- ZrGe7O16 (C2), (132) surface: ML-r2SCAN ionization potential (IP) 7.8 eV
- LaScO3/BiGa0.75In0.25O3 on BaTiO3(001): an ML model of a dielectric-dependent hybrid + SOC (remark: this method failed a lab check) Ev(LaScO3) - Ev(BiGa0.75In0.25O3) -0.9 eV
- Y2BeAlBO7 (R3): ML-HSE06 predicted energy band gap 6.4 eV
- Mg3Pt3Al8 (Immm): ML-r2SCAN modulus of rigidity 46 GPa